Bi₂O₂Te(103)/Ba₃As₂O₈(011̄2) interface by ML-r²SCAN+rVV10 with HSE06 band edges -> ΔE_v (Bi₂O₂Te relative to Ba₃As₂O₈) 3.43 eV
KMgF₃(110)/BP(110) interface by ML-r²SCAN+rVV10 with HSE06 band edges -> ΔE_v (KMgF₃ relative to BP) -6.07 eV
Ba₂In₂O₅(100)/InP(100) interface, lattice match 4 by ML-r²SCAN+rVV10 with HSE06 band edges -> ΔE_v (Ba₂In₂O₅ relative to InP) -0.30 eV
CdSnP₂(100)/trigonal SiO₂(101̄0) interface by ML-r²SCAN+rVV10 with HSE06 band edges -> ΔE_v (CdSnP₂ relative to SiO₂) 3.60 eV
InGaSb₂(100) [zincblende (110)]/InGa₃N₄(010) [wurtzite (11-20)] interface by ML-r²SCAN+rVV10 with HSE06 band edges -> ΔE_v (InGaSb₂ relative to InGa₃N₄) 1.63 eV
R-3 CaSnO3(01-12) on Fm-3m Li2O(111) by ML-r²SCAN+rVV10 with HSE06 band edges -> ΔE_v (CaSnO₃ relative to Li₂O) -0.88 eV
rhombohedral Ga₂O₃(0001)/hexagonal TiSe₂(0001) interface by ML-r²SCAN+rVV10 with HSE06 band edges -> ΔE_v (Ga₂O₃ relative to TiSe₂) -1.41 eV
P-3m1 SrMg2As2(0001) on R-3m RbTbS2(10-14) by ML-r²SCAN+rVV10 with HSE06 band edges (remark: 4f levels left out) -> ΔE_v (SrMg₂As₂ relative to RbTbS₂) 1.56 eV
B(011̄2)/AlGaN₂(010) [wurtzite (10-10)] interface by ML-r²SCAN+rVV10 with HSE06 band edges -> ΔE_v (B relative to AlGaN₂) 2.54 eV
CuBr(100)/PdSe(100) interface by ML-r²SCAN+rVV10 with HSE06 band edges -> ΔE_v (CuBr relative to PdSe) 0.11 eV
MgGeAs₂(110)/KCl(100) interface by ML-r²SCAN+rVV10 with HSE06 band edges -> ΔE_v (MgGeAs₂ relative to KCl) 3.12 eV
InP(110)/OsSi(110) interface by ML-r²SCAN+rVV10 with HSE06 band edges -> ΔE_v (InP relative to OsSi) -1.13 eV